{"formula": "LiHfGe3PdPbO11", "sg": "Imma", "xc": "ML-r2SCAN meta-GGA", "effective mass of electrons [m_0]": 4.3}
{"formula": "Au(111)/Bi2Se3 monolayer", "xc": "ML-r2SCAN+rVV10", "work of adhesion W_adh for rigid separation [J/m^2]": 0.64}
{"formula": "Ca5As3", "sg": "Cmcm", "case": "(100) face", "xc": "ML-r2SCAN+rVV10", "γ_surf [J/m^2]": 0.81}
{"formula": "amorphous Si0.77Mg0.23O0.438N0.888", "xc": "ML-r2SCAN+rVV10", "remark": "a learned potential made the glass", "formation energy [eV per atom]": -1.68}